Surrogate-model predictions

Compound  Theory  Remark  Work of separation [J/m²]
Im-3m Ta(110) on P-1 Mg2V2O7(001)  ML-r2SCAN+rVV10  this method failed a lab check: work of separation  2.36